Wherever a method is named below, the value is a machine-learned estimate of what it would give, not a calculation or measurement. Some random noise has been added.

Result for a vacant site bordered by one Ga in substitutional positions in germanium after capturing a single Li interstitial, estimated HSE06 level, interstitial binding energy (relative to the existing neutral cluster and a distant neutral interstitial, positive if bound): 1.5 eV.
For a substitutional Bi atom at the plane of contact between Y and Si(111) (remark: an idealized interface), the interfacial segregation energy at the estimated r2SCAN level of theory is -2.18 eV.
Based on estimated r2SCAN+rVV10, the relaxed adhesion energy (work per area to split the interface, minimized over which surface keeps the impurity) for Al(111)/V-ended VB2(0001) (aluminium diboride structure) with 1.1e15 F atoms per square centimetre between film and substrate (remark: this method has passed no lab check, and failed one on pairs that react) is estimated at 0.4 J/m2.
The value we adopt for the estimated HSE06 binding energy (neutral pair relative to its separate neutral parts, positive if bound) of a single C interstitial next to the Ni_i defect in rutile TiO2 is 1.3 eV.
As for NbB(111) (CrB structure) covered first with Ti at an areal density of 8.1 nm^-2 and then with Cr(110) (remark: this method has passed no lab check, and failed one on pairs that react), the work of separation after relaxation with estimated r2SCAN+rVV10 comes out at about 3.2 J/m2.
With exchange and correlation described by estimated HSE06, the binding energy for the nearest-neighbour configuration of the Cd-on-Si substitution and an extra vanadium atom between lattice sites in silicon (remark: all defects neutral) is 1.85 eV.
For the total binding energy (energy released on assembling the neutral cluster from isolated neutral defects) for a complex of one vacancy and one Mg and one Si on adjoining lattice sites in Ge (Fd-3m), the estimated HSE06 value is 1.9 eV.
Note on a single Au interstitial directly beside a single P atom replacing Y in Y2O3: binding energy (neutral pair relative to its separate neutral parts, positive if bound) with estimated HSE06 is about 5.4 eV.
For Zr at a site normally held by Ti and the Au interstitial on neighbouring sites in rutile TiO2, the estimated HSE06 neutral binding energy (referenced to the two isolated neutral defects, positive if pairing is favoured) is 0.6 eV.
